A fitted model's guesses for possibly hypothetical materials (not calculations)

ML-HSE06+SOC gives the In$_{0.4375}$Al$_{0.5625}$As–GaAs$_{0.5}$P$_{0.5}$ heterointerface on a (001) InP substrate (remark: this method failed a lab check) a valence-band offset (In$_{0.4375}$Al$_{0.5625}$As minus GaAs$_{0.5}$P$_{0.5}$) of -0.37 eV.

ML-HSE06+SOC predicts that the In$_{0.8125}$Ga$_{0.1875}$As–In$_{0.5625}$Al$_{0.4375}$As$_{0.125}$Sb$_{0.875}$ heterointerface on a (001) InAs substrate (remark: this method failed a lab check) has a valence-band offset (In$_{0.8125}$Ga$_{0.1875}$As minus In$_{0.5625}$Al$_{0.4375}$As$_{0.125}$Sb$_{0.875}$) of -0.48 eV.